Estimated by a model fitted to DFT

Calculations on Ba on Hf's site next to interstitial N in monoclinic HfO2 (space group P21/c) with estimated HSE06 (remark: shallow levels aren't counted) yield a charge-state transition level (0/-) referenced to the VBM of 2.4 eV.
With ML-estimated HSE06, we obtain for the $\mathrm{H_{i}}$–$\mathrm{N_{i}}$ center in beta-Si$_3$N$_4$ (remark: shallow levels aren't counted) a charge-state transition level (2-/4-) referenced to the VBM of 5.51 eV.
Calculations on the $\mathrm{B_{Zr}}$–$\mathrm{v_{Si}}$ center in zircon-type ZrSiO$_4$ with ML-predicted HSE06 (remark: shallow levels aren't counted) yield a charge-state transition level (+/0) referenced to the VBM of 0.77 eV.
Calculations on substitutional Ge next to substitutional vanadium in diamond (C) with surrogate HSE06 (remark: shallow levels aren't counted) yield a charge-state transition level (+/0) referenced to the VBM of 2.66 eV.
With ML-predicted HSE06, we obtain for the $\mathrm{C_{Hf}}$–$\mathrm{Be_{i}}$ center in tetragonal HfSiO$_4$ (space group I4$_1$/amd, no. 141) (remark: shallow levels aren't counted) a charge-state transition level (2+/0) referenced to the VBM of 3.43 eV.
Calculations on an In-on-Al substitution next to vanadium in an interstitial position in α-Al$_2$O$_3$ (space group R-3c, no. 167) with ML-predicted HSE06 (remark: shallow levels aren't counted) yield a charge-state transition level (+/0) referenced to the VBM of 5.94 eV.
Calculations on Be on Ga's site next to Br on O's site in β-Ga2O3 (space group C2/m) with ML-predicted HSE06 (remark: shallow levels aren't counted) yield a charge-state transition level (2+/+) referenced to the VBM of 0.46 eV.
With ML-estimated HSE06, we obtain for the $\mathrm{P_{Si}}$–$\mathrm{Mn_{i}}$ center in diamond cubic Si (space group Fd-3m, no. 227) (remark: shallow levels aren't counted) a charge-state transition level (+/0) referenced to the VBM of 0.87 eV.
With ML-estimated HSE06, we obtain for P on Mg's site next to interstitial C in MgO (space group Fm-3m) (remark: shallow levels aren't counted) a charge-state transition level (0/-) referenced to the VBM of 4.71 eV.
Calculations on the $\mathrm{F_{S}}$–$\mathrm{Fe_{i}}$ center in cubic ZnS with ML-HSE06 (remark: shallow levels aren't counted) yield a charge-state transition level (0/-) referenced to the VBM of 2.72 eV.
With ML-HSE06, we obtain for the $\mathrm{Mg_{Sc}}$–$\mathrm{Ta_{Sc}}$ center in bixbyite Sc$_2$O$_3$ (remark: shallow levels aren't counted) a charge-state transition level (+/0) referenced to the VBM of 4.81 eV.
With ML-predicted HSE06, we obtain for the $\mathrm{Sn_{Mo}}$–$\mathrm{C_{i}}$ center in molybdenite (MoS$_2$) (space group P6$_3$/mmc, no. 194) (remark: shallow levels aren't counted) a charge-state transition level (0/-) referenced to the VBM of 1.2 eV.
With ML-estimated HSE06, we obtain for the $\mathrm{B_{C}}$–$\mathrm{Na_{i}}$ center in 4H-SiC (space group P6$_3$mc, no. 186) (remark: shallow levels aren't counted) a charge-state transition level (+/0) referenced to the VBM of 0.21 eV.
With estimated HSE06, we obtain for the $\mathrm{Cl_{Ge}}$–$\mathrm{P_{Ge}}$ center in diamond-cubic Ge (space group Fd-3m, no. 227) (remark: shallow levels aren't counted) a charge-state transition level (+/0) referenced to the VBM of 0.46 eV.
Calculations on As on Ga's site next to Fe on Ga's site in zinc-blende GaAs (space group F-43m) with ML-estimated HSE06 (remark: shallow levels aren't counted) yield a charge-state transition level (0/-) referenced to the VBM of 1.12 eV.
Calculations on the $\mathrm{P_{Zr}}$–$\mathrm{W_{Hf}}$ center in monoclinic ordered Hf$_{0.5}$Zr$_{0.5}$O$_2$ (space group Pc, no. 7) (an ordered alloy) with ML-HSE06 (remark: shallow levels aren't counted) yield a charge-state transition level (2-/3-) referenced to the VBM of 4.88 eV.
Calculations on Ga on La's site next to Li on La's site in hexagonal La2O3 (space group P-3m1) with estimated HSE06 (remark: shallow levels aren't counted) yield a charge-state transition level (2-/4-) referenced to the VBM of 4.55 eV.
Calculations on Li on Si's site next to Sc on Si's site in α-quartz SiO2 (space group P3221) with ML-predicted HSE06 (remark: shallow levels aren't counted) yield a charge-state transition level (0/-) referenced to the VBM of 2.32 eV.
With ML-predicted HSE06, we obtain for Br on F's site next to La on Ca's site in CaF2 (space group Fm-3m) (remark: shallow levels aren't counted) a charge-state transition level (3+/2+) referenced to the VBM of 0.88 eV.
With estimated HSE06, we obtain for the $\mathrm{In_{Ga}}$–$\mathrm{Re_{Ga}}$ center in alpha-GaN (remark: shallow levels aren't counted) a charge-state transition level (3+/2+) referenced to the VBM of 0.63 eV.
With ML-HSE06, we obtain for the $\mathrm{C_{O}}$–$\mathrm{v_{Zn}}$ center in wurtzite ZnO (space group P6$_3$mc, no. 186) (remark: shallow levels aren't counted) a charge-state transition level (2+/0) referenced to the VBM of 1.56 eV.
Calculations on Si on Zn's site next to Te on Zn's site in ZnTe (space group F-43m) with ML-HSE06 (remark: shallow levels aren't counted) yield a charge-state transition level (2+/+) referenced to the VBM of 0.99 eV.
Calculations on Re on Zr's site next to Ta on Zr's site in monoclinic ZrO2 (space group P21/c) with ML-predicted HSE06 (remark: shallow levels aren't counted) yield a charge-state transition level (-/2-) referenced to the VBM of 4.88 eV.
Calculations on the $\mathrm{Mn_{Al}}$–$\mathrm{Na_{Al}}$ center in wurtzite AlN (space group P6$_3$mc, no. 186) with ML-predicted HSE06 (remark: shallow levels aren't counted) yield a charge-state transition level (2+/+) referenced to the VBM of 0.23 eV.